Estimates, from a fitted model

For each compound: ML-estimated Vickers hardness [GPa]; ML-estimated thermal conductivity κ [W/mK]; ML-estimated melting point [K]; ML-estimated modulus of rigidity [GPa]
P5Zn4 = 5.8 2.76 1100 47.3
SrLiLaTe3 = 1.61 1.21 1500 19.3
Ho0.1Yb0.9MgGa4 = 4.17 16.1 1100 35.6
ZrIn6Ga6 (Immm) = 1.69 22.2 600 20.7
Ti5Al2Si3 = 10.7 21.3 2000 88
Pd0.96Pt0.02Bi0.918Lu0.102Ag0.03Se0.94S0.02 = 2.82 4.96 1100 26.9
MnAlTl2 = 1.51 10.9 760 17.8
Mn3S4 = 2.60 2.29 1300 26.9